Task: estimate the ML-DFT-r2SCAN result for AlAu4Zn3 [Im-3m].
Answer: K<sub>0</sub> 133 GPa

Q: What does ML-HSE06 with spin-orbit coupling where it matters, over all directions give for GaGd<sub>3</sub>Si<sub>3</sub>O<sub>10</sub> [P2<sub>1</sub>/c, no. 14]?
A: The m<sub>e</sub>* is 9.4 m₀.

Task: estimate the ML-DFT-r2SCAN result for crystalline Mo<sub>3</sub>Be deposited on a-HfO<sub>2</sub> (remark: a learned potential made the glass; this method failed a lab check).
Answer: effective workfunction Φ<sub>eff</sub> 4.01 eV

Task: estimate the ML-r2SCAN+rVV10 result for Ni<sub>3</sub>Be<sub>6</sub>K<sub>6</sub>Sb<sub>6</sub>P<sub>4</sub> [Cmcm, no. 63].
Answer: formation enthalpy -0.48 eV atom⁻¹

Task: estimate the ML-r2SCAN+rVV10 result for the (100) surface of LiAlSe2 [P-4m2].
Answer: surface formation energy 0.63 J m⁻²

Task: estimate the ML-DFT-r2SCAN result for a vanadium-for-platinum substitution in GePtO<sub>4</sub> [I4<sub>1</sub>/amd, no. 141] (remark: further charges may be stable).
Answer: (+/0) level relative to the valence band maximum 1.24 eV

Task: estimate the ML-DFT-r2SCAN result for AlSc<sub>2</sub>Hf<sub>5</sub>YN<sub>3</sub> [I-4m2, no. 119].
Answer: K<sub>0</sub> 138 GPa

Q: What does ML-DFT-r2SCAN give for Pd<sub>5</sub>Y<sub>2</sub>Ge [I4mm, no. 107]?
A: The estimated electronic band gap is 0.00 eV.

Q: What does ML-DFT-r2SCAN give for Al<sub>2</sub>TaLiK<sub>2</sub>P<sub>2</sub>O<sub>10</sub> [P-3m1, no. 164]?
A: The m<sub>e</sub>* is 2.13 m₀.

Q: What does ML-DFT-r2SCAN give for AuMgCl<sub>2</sub> [C2/m, no. 12]?
A: The m<sub>e</sub>* is 0.51 m₀.

Task: estimate the ML-DFT-r2SCAN result for In<sub>3</sub>C [P2<sub>1</sub>/m, no. 11].
Answer: α<sub>V</sub>/3 at room temperature 16.9 ×10⁻⁶ K⁻¹

Q: What does ML-r2SCAN with HSE06 band edges give for Zn on Pb's site in PbZn2O4 [P4122] (remark: further charges may be stable)?
A: The (+/0) level relative to the valence band maximum is 0.58 eV.